ScSbN (space group P4/nmm), (001) surface plane; an ML model of the study of adsorption in HSE06+D4 (starting from r²SCAN's structures); CO adsorption energy (HSE06+D4) -0.6 eV
LiSiFrH$_6$ (space group P321), (10$\bar{1}$1) surface plane; ML-r²SCAN; γ$_{surf}$ 0.2 J m-2
Sn$_3$Pd$_4$Y (space group I4/mmm); ML-r²SCAN; estimated bandgap energy 0.0 eV
Mg$_2$B$_8$Te$_7$S$_7$ (space group P$\bar{3}$1c); ML-r²SCAN; ε$_{elec}$ from r2SCAN 6.1
CuY$_3$GeSe$_7$ (space group P6$_3$), Ga atom occupying a Ge lattice site (Ga$_{\mathrm{Ge}}$); ML-r²SCAN with HSE06 band edges (remark: further charges may be stable); E(0/-1) - E$_{VBM}$ 0.1 eV
FeCu$_2$LaSr$_2$O$_7$ (space group Ima2); ML-r²SCAN+U; hole effective mass 0.6 m0
amorphous Ge24Ga6Si8Se48S14; ML-r²SCAN+D3 (remark: a learned potential made the glass); formation energy per atom -0.3 eV atom⁻¹
W$_2$Ir$_3$V$_3$ (space group P4$_2$/nmc); ML-PBEsol + SOC; resistivity ρ at 300 K 35 uOhm cm
Cu (space group Fm-3m), dilute Cr solute; ML-r²SCAN; solution energy relative to the elemental solute 0.6 eV
CrAs$_2$O$_{10}$P$_2$ (space group P2$_1$/m); ML-r²SCAN+U (remark: without LO-TO splitting); ω$_{max}$(Γ) 1204 cm^-1
Ge(110)–MgY interface; ML-r²SCAN with HSE06 band edges (remark: this method failed a lab check); Schottky barrier Φ$_n$ 0.6 eV
Ca$_4$SbCl$_5$ (space group C2/m); ML-r²SCANh (remark: without LO-TO splitting); ω$_{max}$(Γ) 270 cm^-1
Au(110) [Fm$\bar{3}$m]/In$_2$Ge$_2$O$_7$(111) [C2/m]; ML-r²SCAN+rVV10 with HSE06 band edges (remark: this method failed a lab check); Schottky barrier Φ$_n$ 0.9 eV
Cu(001)/Sr-terminated SrZrO$_3$(101) stack; ML-r²SCAN+rVV10 with HSE06 band edges; Schottky barrier Φ$_n$ 1.8 eV
Hf6CO (space group C2/m); ML-r²SCAN; resistivity ρ at 300 K 57 uOhm cm
AlGaTa (space group Imma); ML-r²SCAN; ΔE$_f$ -0.2 eV atom⁻¹
MnSc2O4 (space group Fd-3m); ML-GW (G0W0 from r²SCAN); estimated bandgap energy 4.5 eV
Zn$_2$MgTe$_3$ (space group Imm2), antisite Zn on the Te sublattice (Zn$_{\mathrm{Te}}$); ML-HSE06 (remark: further charges may be stable); E(0/-1) - E$_{VBM}$ 1.8 eV
PdSe$_2$ monolayer/Pt(100); ML-r²SCAN+rVV10; work of adhesion W$_{adh}$ for rigid separation 2.3 J m-2
CdS(0001)–PtIn$_2$ interface; ML-r²SCAN; γ$_{int}$ 0.7 J m-2
amorphous SiO$_2$/HfO$_2$ stack with a layer of phosphorus oxide at a cation areal density of 3.6×10¹⁴ cm⁻²; ML-r²SCAN (remark: a learned potential made the glass; this method failed a lab check; the HfO2 is largely crystalline); threshold-voltage change (ΔV$_{TH}$) -0.48 V
Fe$_4$Zn$_2$VTi$_9$ (space group I$\bar{4}$m2), (001) surface plane; ML-r²SCAN+rVV10; electron work function 3.9 eV
PtBi$_3$Br$_7$ (space group Pmn2$_1$); ML-r²SCAN+rVV10; hole effective mass 2.9 m0
a-Ge$_{54}$S$_{30}$Te$_{16}$; ML-r²SCAN+rVV10 (remark: a learned potential made the glass); formation energy per atom 0.0 eV atom⁻¹
BaP$_8$ (space group P$\bar{1}$), C atom occupying a P lattice site (C$_{\mathrm{P}}$); ML-r²SCAN with HSE06 band edges (remark: further charges may be stable); E(0/-1) - E$_{VBM}$ 0.6 eV
Ge$_3$P$_4$ (space group P31c), antisite P on the Ge sublattice (P$_{\mathrm{Ge}}$); ML-HSE06 (remark: further charges may be stable); E(+1/0) - E$_{VBM}$ 1.1 eV
Sn$_3$CaTe$_4$ (space group Fmmm); ML-r²SCAN; ε$_{elec}$ from r2SCAN 28
Ba$_2$La$_2$O$_5$ (space group Pnma), (100) surface plane; an ML model of the study of adsorption in HSE06+D4 (starting from r²SCAN+rVV10's structures); HSE06-D4 E$_{ad}$ of S -1.0 eV
Cr(110)/Bi$_2$O$_3$(010) stack; ML-r²SCAN+rVV10 (remark: this method failed a lab check); interface separation energy 2.0 J m-2
H-terminated diamond(001)–PtTe interface; ML-r²SCAN; γ$_{int}$ 0.8 J m-2
Fe$_4$LaB (space group P6/mmm); ML-r²SCAN; resistivity ρ at 300 K 40 uOhm cm
Mg7InGa5 (space group Imm2); ML-r²SCAN; ΔE$_f$ -0.1 eV atom⁻¹